- Pd₄YGe (F4̄3m): ML-DFT (r2SCAN) root-mean-square Fermi velocity 3.73 ×10⁵ m/s
- HfTiS (C2/m): ML-DFT (r2SCAN) root-mean-square Fermi velocity 3.75 ×10⁵ m/s
- Mo₈Pd₄Y (I4/mmm): ML-DFT (r2SCAN) root-mean-square Fermi velocity 3.69 ×10⁵ m/s
- GeWPt₆ (Fm3̄m): ML-DFT (r2SCAN) root-mean-square Fermi velocity 2.98 ×10⁵ m/s
- NMo2Al4 (I4/mmm): ML-DFT (r2SCAN) root-mean-square Fermi velocity 4.47 ×10⁵ m/s
- NiGa2Sb3 (P4/mmm): ML-r²SCAN+rVV10 root-mean-square Fermi velocity 8.5 ×10⁵ m/s
- Gd6Ge3Br5 (C2/m): ML-DFT (r2SCAN) root-mean-square Fermi velocity 4.33 ×10⁵ m/s
- LaHf2N3 (Immm): ML-DFT (r2SCAN) root-mean-square Fermi velocity 5.66 ×10⁵ m/s
- KBaNb4WO9 (P4mm): ML-DFT (r2SCAN) root-mean-square Fermi velocity 5.50 ×10⁵ m/s
- RhNiN (F4̄3m): ML-DFT (r2SCAN) root-mean-square Fermi velocity 3.90 ×10⁵ m/s
- CBi2MgO (P4/mmm): ML-DFT (r2SCAN) root-mean-square Fermi velocity 9.4 ×10⁵ m/s
- Ir₄Ag₃AuSr₂ (P4̄m2): ML-DFT (r2SCAN) root-mean-square Fermi velocity 4.06 ×10⁵ m/s
- RhCoIn₂₂Mn₁₈Sc₃Y₂ (Amm2): ML-DFT (r2SCAN) root-mean-square Fermi velocity 2.46 ×10⁵ m/s
- RuCo₆Sc₅ (Immm): ML-DFT (r2SCAN) root-mean-square Fermi velocity 3.74 ×10⁵ m/s
- Au₄Mg₃ (R3̄): ML-DFT (r2SCAN) root-mean-square Fermi velocity 10.8 ×10⁵ m/s
- Pd₄MnSb (C2/m): ML-DFT (r2SCAN) root-mean-square Fermi velocity 5.60 ×10⁵ m/s
- Pt₂Ta₃Ti₃ (R32): ML-DFT (r2SCAN) root-mean-square Fermi velocity 3.82 ×10⁵ m/s
- Ir₉ScCeS₂O₁₆ (Cmm2): ML-DFT (r2SCAN) root-mean-square Fermi velocity 1.29 ×10⁵ m/s
- IrCu₃Mg₂ (R3̄m): ML-DFT (r2SCAN) root-mean-square Fermi velocity 5.68 ×10⁵ m/s
- Ag₂PdRhSr₆ (P2₁/c): ML-DFT (r2SCAN) root-mean-square Fermi velocity 3.28 ×10⁵ m/s
- Sc2Ir3Al (P-3m1): ML-DFT (r2SCAN) root-mean-square Fermi velocity 4.24 ×10⁵ m/s
- Ca3Ir7Si4 (C2/m): ML-DFT (r2SCAN) root-mean-square Fermi velocity 3.46 ×10⁵ m/s
- NbMgGe₄ (Cmcm): ML-DFT (r2SCAN) root-mean-square Fermi velocity 5.05 ×10⁵ m/s
- Ag₂In₆Sc₅B₅ (C2/m): ML-DFT (r2SCAN) root-mean-square Fermi velocity 5.19 ×10⁵ m/s
- GdZrCo4B4 (P4/mmm): ML-DFT (r2SCAN) root-mean-square Fermi velocity 4.43 ×10⁵ m/s
- Zn₂Mg₃Ba (P6/mmm): ML-DFT (r2SCAN) root-mean-square Fermi velocity 5.58 ×10⁵ m/s
- Au₅Ca₄Sr (P4/mmm): ML-DFT (r2SCAN) root-mean-square Fermi velocity 6.97 ×10⁵ m/s
- Cu5ZnSi (Cmcm): ML-DFT (r2SCAN) root-mean-square Fermi velocity 7.71 ×10⁵ m/s
- Au₉Mg₂As (P4/mmm): ML-DFT (r2SCAN) root-mean-square Fermi velocity 7.84 ×10⁵ m/s
- Pb3GeAs (P21/m): ML-r²SCAN+rVV10 root-mean-square Fermi velocity 6.48 ×10⁵ m/s
- RuZrSc₂ (Immm): ML-DFT (r2SCAN) root-mean-square Fermi velocity 4.00 ×10⁵ m/s
- In₃NiTi₃ (C2/m): ML-DFT (r2SCAN) root-mean-square Fermi velocity 2.23 ×10⁵ m/s